Within ML-RPBE, Zr3Nb7Si6B4C2(0 1 1) (P21/m) is found to have a RPBE-calculated oxygen adsorption energy ΔE_O* of -1.55 eV. β-Ga2O3/β-Lu1.25In0.75O3 on β-Al0.75Ga1.25O3(−201) was studied in an ML model of a dielectric-dependent hybrid + SOC (remark: this method failed a lab check), where its conduction band offset ΔEc (positive if lower in β-Ga2O3) equals 0.64 eV. Within ML-r²SCAN with HSE06 band edges, TiIr on a boron arsenide (110) substrate (remark: this method failed a lab check) is found to have an n-type Schottky barrier height of 1.41 eV. Within ML-r²SCAN+rVV10, SbCuTiO4 (P4mm) is found to have a predicted band-gap energy of 0.53 eV. Within an ML model of the study of a defect (r²SCAN+rVV10, against HSE06's band edges), promethium incorporated on the platinum sublattice (Pm(Pt)) in PtO2 (P-3m1) (remark: further charges may be stable) is found to have a mid-gap defect formation energy in the most favourable chemical-potential limit of 3.31 eV. Within ML-r²SCAN with hybrid band edges, amorphous Sm0.9In0.1O1.71Mg0.19 on monolayer WS2 (remark: a learned potential made the glass; this method failed a lab check; 4f levels left out) is found to have an electron tunneling barrier of 2.68 eV. K2SrSn2Br6F10 (Pnnm) was studied in ML-DFT (r2SCAN), where its conduction-band effective mass equals 1.13 m₀. Within ML-r²SCAN with HSE06 band edges, scandium arsenide on a 6H-SiC (0001) substrate (remark: this method failed a lab check) is found to have an n-type Schottky barrier height of 1.25 eV. hexagonal lanthanum (0001) covered by aluminum (100) was studied in ML-r²SCAN+rVV10 (remark: this method failed a lab check), where its separation work equals 2.33 J m⁻². Within ML-vdW-DF-cx, GdY2Se2O4 (I-4c2) is found to have a predicted band-gap energy of 0.00 eV. Within ML-DFT (r2SCAN), RbLiCd3O4 (Pc) is found to have a predicted band-gap energy of 1.02 eV. largely disordered LuY on silica was studied in ML-DFT (r2SCAN) (remark: a learned potential made the glass; this method failed a lab check), where its metal gate effective work function equals 3.17 eV. the titanium nitride (100)–zirconium trisulfide monolayer interface was studied in ML-r²SCAN+rVV10, where its unrelaxed work of separation W_sep equals 1.31 J m⁻². Within ML-DFT (r2SCAN), vanadium disilicide on an α-Ga2O3 (0001) substrate is found to have an interfacial energy σ of -0.48 J m⁻². RbLa2LiSe4 (Cmcm) was studied in ML-r²SCAN+rVV10, where its conduction-band effective mass equals 0.67 m₀. ZrTi7Ta8Sb8O48(1 0 1) (P1) was studied in ML-DFT (r2SCAN), where its specific surface energy equals 0.90 J m⁻². Within ML-DFT (r2SCAN), a dilute solid solution of zirconium in Re (P63/mmc) is found to have a heat of solution with respect to the pure elemental solute of 0.57 eV. IrSn on a 4H-SiC (000-1) substrate was studied in ML-DFT (r2SCAN), where its interfacial energy σ equals 1.14 J m⁻². hafnium germanate (112) covered by cobalt (0001) was studied in ML-r²SCAN+rVV10 with HSE06 band edges, where its n-type Schottky barrier height equals 2.81 eV. Within ML-r²SCAN+rVV10, NaThIr3P3(0 0 1) (P4/nmm) is found to have a specific surface energy of 0.64 J m⁻². Within ML-DD-RSH-CAM with spin-orbit coupling, LiAlSiSnN4 (P21/m) is found to have a predicted band-gap energy of 4.39 eV. Within ML-r²SCAN+rVV10, glassy Al–La–O–N (32.7 at.% Al, 12.1 at.% La, 31.5 at.% O and 23.8 at.% N) (remark: a learned potential made the glass) is found to have a modulus of elasticity of 131 GPa. largely disordered AgAl on amorphous Al2O3 was studied in ML-DFT (r2SCAN) (remark: a learned potential made the glass), where its unrelaxed work of separation equals 1.72 J m⁻². K2SnBi2Se6 (P-3) was studied in ML-DFT (r2SCAN), where its electronic contribution to the dielectric constant from r2SCAN equals 8.1. Within ML-r²SCAN with HSE06 band edges, bismuth incorporated on the lead sublattice (Bi(Pb)) in orthorhombic perovskite PbZrO3 (Pbam) (remark: further charges may be stable) is found to have a transition level ε(+/0) measured from the VBM of 3.38 eV. Within ML-DFT (r2SCAN), In2(TeO3)3 (Pnma) is found to have a static εr of 15.8. Within ML-r²SCAN+rVV10, silver gallium telluride (101) covered by lanthanum zirconate (110) (remark: this method failed a lab check) is found to have a separation work of 0.52 J m⁻². the interface of In0.5625Al0.25Ga0.1875As0.25P0.75 with AlP0.5625As0.4375 grown on InP(001) was studied in ML-HSE06 + SOC (remark: this method failed a lab check), where its conduction band offset ΔEc (positive if lower in In0.5625Al0.25Ga0.1875As0.25P0.75) equals -0.16 eV. Within ML-r²SCAN+rVV10 with HSE06 band edges, Bi2Se3O10 (100) on Pb2OClF (010), lattice match 2 is found to have a valence band offset ΔEv (positive if lower in Pb2OClF) of -1.58 eV. Within ML-r²SCAN with HSE06 band edges, a hydrogen interstitial defect (H(i)) in Na3SbO3 (I-43m) (remark: further charges may be stable) is found to have a transition level ε(+/0) measured from the VBM of 2.24 eV. Within ML-DFT (r2SCAN), Ti22ZnAl9 (Fm-3m) is found to have a formation energy per atom of -0.27 eV atom⁻¹. tantalum (110)/Ba5Nb4O15 (0001) was studied in ML-r²SCAN+rVV10 with HSE06 band edges (remark: this method failed a lab check), where its n-type Schottky barrier height equals 0.34 eV.